## orthorhombic PbAuOF (#67)
ML-HSE06 results
high-frequency dielectric constant: 5.31